Estimated by a model fitted to DFT

1. ScRh3(111) [Pm-3m]/In2Si2O7(110) [C2/m] interface: ML-predicted r2SCAN+rVV10 (remark: this method failed a lab check: work of separation) ideal work of separation (W_sep) 2.05 J m-2
2. Bi3Se4(0001) [R-3m]/YTaO4(010) [P2/c] interface: ML-predicted r2SCAN+rVV10 (remark: this method failed a lab check: work of separation) ideal work of separation (W_sep) 0.34 J m-2